Machine-learning estimates, not calculations

{"compound": "cubic Ar(110) on top of tetragonal Ba4Sb2O(001)", "method": "ML-predicted r2SCAN+rVV10", "work of separation [J/m²]": 0.1}
{"compound": "tetragonal HfH2(101) on top of orthorhombic Bi2TeO6(010)", "method": "ML-predicted r2SCAN+rVV10", "remark": "this method failed a lab check: work of separation", "work of separation [J/m²]": 3.4}
{"compound": "Fm-3m Ir(111) on P63mc ZnO(10-10)", "method": "ML-predicted r2SCAN+rVV10", "remark": "this method failed a lab check: work of separation", "work of separation [J/m²]": 1.9}
{"compound": "cubic BP(110) on top of rutile CoF2(100)", "method": "ML-predicted r2SCAN+rVV10", "work of separation [J/m²]": 2.5}